Estimated by a model fitted to DFT

ML-estimated HSE06 gives S_int in charge state +1 in WSe2 (P63/mmc) (bulk 2H) a migration barrier of 1.09 eV. estimated r2SCAN gives migration of interstitial Cr in CdTe (F-43m) (zinc-blende, charge +1) an activation energy for migration of 0.55 eV. estimated HSE06 predicts that As migration by the vacancy mechanism in ZrO2 (P21/c) (monoclinic, on Zr's site, paired with a vacancy of Zr, charge -3) has a migration barrier of 3.48 eV. estimated HSE06 gives interstitially diffusing Co, q = +2 in rutile GeO2 a migration barrier of 0.42 eV.